Machine-learning estimates for materials that may not exist (not calculations).

Within ML-r2SCAN+rVV10, amorphous Si0.48Ti0.29P0.23O2.115 (remark: a learned potential made the glass) is found to have a ρ of 2.6 g cm⁻³.
Within ML-r²SCAN, the (211) surface of MnFe7Ge4 in P-43m is found to have a workfunction of 4.4 eV.